ML-r2SCAN predicts that cesium tetrafluoroaluminate (CsAlF$_{4}$) (space group P$\bar{6}$2m, no. 189) has an energy separation between the two highest valence bands of 0.00 eV. ML-r2SCAN+rVV10 predicts that Na3HoCl6 (space group P2_1/c) has a ZPVE of 27 meV per atom. ML-r2SCAN gives GeCu$_{4}$P$_{3}$ (space group Cmcm, no. 63) a reflectivity (633 nm) of 52 %. ML-r2SCAN+U+rVV10 gives Co3NbO8 (space group P1) a vibrational free energy at 1000 K of -156 meV per atom. ML-r2SCAN+rVV10 gives Pm-3m YAg(111) on Pm-3m Sr3BiN(110) an interface dipole barrier of 1.7 eV. ML-r2SCAN+rVV10 predicts that RaGd$_{3}$Bi$_{3}$Se$_{11}$ (space group Cm, no. 8) has a DOS-weighted average phonon frequency ω$_{av}$ of 111 cm⁻¹. ML-r2SCAN gives Li$_{3}$LuBr$_{6}$ (space group C2, no. 5) an atomic volume of 26 Å3/atom. ML-HSE06 + spin-orbit coupling predicts that the CdS$_{0.9375}$Te$_{0.0625}$/Cd$_{0.4375}$Mg$_{0.5625}$S$_{0.625}$Se$_{0.375}$ heterojunction, pseudomorphic on GaAs(110) has a predicted band gap E$_{g}$ of CdS$_{0.9375}$Te$_{0.0625}$ of 1.7 eV.